formula  functional  remark  per-atom formation energy [eV atom⁻¹]
a-Si0.43Ta0.37Al0.2O1.153N0.621  ML-r²SCAN  a learned potential made the glass  -2.2
amorphous 56.5SiO2–34.8SrO–8.7Ta2O5 (mol%)  ML-r²SCAN  a learned potential made the glass  -3.1
a-Ga39Si7Sb34Se20  ML-r2SCAN+D3  a learned potential made the glass  -0.2
a-Al0.54Y0.46O1.348N0.101  ML-r²SCAN  a learned potential made the glass  -3.3
amorphous 58SrO–33SiO2–9TiO2 (mol%)  ML-r²SCAN  a learned potential made the glass  -3.2
amorphous Ge28Ga13S54Se5  ML-r2SCAN+D3  a learned potential made the glass  -0.4
amorphous 64MgO–27SiO2–9TiO2 (mol%)  ML-r²SCAN  a learned potential made the glass  -2.9
a-As14Si12S64Te10  ML-r2SCAN+D3  a learned potential made the glass  -0.2